Machine-learning estimates (not first-principles results).

We ran ML-r²SCAN with HSE06 band edges on GdB₂ deposited on diamond(100) (remark: this method failed a lab check; 4f levels left out) and found that its φBp is 1.10 eV.